Na$_2$La$_2$Ge$_3$O$_{10}$ [I4/mmm, #139] by ML-DFT (r2SCAN) -> C$_{66}$ 77.4 GPa
(WO$_3$)$_{0.71}$(GeO$_2$)$_{0.29}$ glass by ML-r2SCAN with HSE06's shift (remark: a learned potential made the glass; this method failed a lab check) -> n at 633 nm 1.829
SrYAuSe$_3$ (strontium yttrium gold selenide) [Cmcm, #63] by ML-r2SCAN+rVV10 -> predicted hydrostatic deformation potential of the lowest direct gap (dE/d ln V) -0.95 eV
intermetallic La$_6$Zn$_{13}$Cu$_4$Rh$_5$ [Cm, #8] by ML-DFT (r2SCAN) -> solar absorptance at zero transmittance 37.6 %